Surrogate-model predictions

ML-predicted HSE06 predicts that a chromium–sulfur defect pair (Cr_i–S_O) in tetragonal SrTiO3 has an E_b (isolated defects minus complex) for S_O^{0} + Cr_i^{0} -> (S_O–Cr_i)^{0} of 0.19 eV.
ML-HSE06 predicts that a fluorine–chromium defect pair (F_i–Cr_i) in diamond cubic Si (Fd-3m) (remark: shallow levels aren't counted) has an ε(2+/0) − E_v of 0.24 eV.
surrogate HSE06 predicts that an iron–carbon defect pair (Fe_Sn–C_Sn) in alpha-SnO has an E_b (isolated defects minus complex) for C_Sn^{0} + Fe_Sn^{0} -> (C_Sn–Fe_Sn)^{0} of 0.22 eV.
surrogate r²SCAN predicts that Zr migration by the interstitial mechanism in WSe2 (P63/mmc) (bulk 2H, charge +1) has a migration barrier of 1.73 eV.